Estimated by a model fitted to DFT

## cubic FeRh(100)/hexagonal YB2(11-20)
ML-r2SCAN+rVV10 results
work of separation: 3.6 J/m²

## cubic NaCl(110)/half-Heusler NdPdBi(110)
ML-r2SCAN+rVV10 results
work of separation: 0.6 J/m²

## Cmcm ZrSi2(010) on I4/mcm CoSn2(101)
ML-r2SCAN+rVV10 results
work of separation: 2.2 J/m²

## L12 VIr3(100)/rock-salt KF(100)
ML-r2SCAN+rVV10 results
remark: this method failed a lab check: work of separation
work of separation: 0.6 J/m²

## rhombohedral HgIn(10-14)/rhombohedral NiS(10-11)
ML-r2SCAN+rVV10 results
work of separation: 1.5 J/m²

## Fe(110)/Ta3N5(110)
ML-r2SCAN+rVV10 results
remark: this method failed its lab check
work of separation: 2.4 J/m²

## La(001)/MgTiO3(10−14)
ML-r2SCAN+rVV10 results
remark: this method failed a lab check: a work of adhesion's change between two substrates
work of separation: 1.2 J/m²

## Bi(0001)/VN(110)
ML-r2SCAN+rVV10 results
remark: this method has passed no lab check, and failed one on pairs that react
work of separation: 1.3 J/m²

## cubic Laves phase PrPt2(100)/rock-salt LiH(100)
ML-r2SCAN+rVV10 results
remark: this method failed a lab check: work of separation
work of separation: 1.4 J/m²

## hexagonal NbSi2(10-11)/rhombohedral NaHoS2(10-11)
ML-r2SCAN+rVV10 results
remark: this method failed a lab check: work of separation
work of separation: 1.2 J/m²

## delafossite PtCoO2(01-12)/A15 Nb3Au(111)
ML-r2SCAN+rVV10 results
work of separation: 3.6 J/m²

## Pnnm Zr2Se(010) on F-43m HoNiSb(110)
ML-r2SCAN+rVV10 results
remark: this method failed a lab check: work of separation
work of separation: 2.1 J/m²

## I4/mmm WSi2(110) on I41/amd YSi2(103)
ML-r2SCAN+rVV10 results
work of separation: 2.4 J/m²

## orthorhombic PtSi(101)/hexagonal BeO(10-10)
ML-r2SCAN+rVV10 results
remark: this method failed a lab check: work of separation
work of separation: 0.9 J/m²

## Sr(001)/LaInO3(100)
ML-r2SCAN+rVV10 results
remark: this method failed a lab check: a work of adhesion's change between two substrates
work of separation: 1.8 J/m²

## cubic NiAl(111)/orthorhombic YGe3(001)
ML-r2SCAN+rVV10 results
work of separation: 3.1 J/m²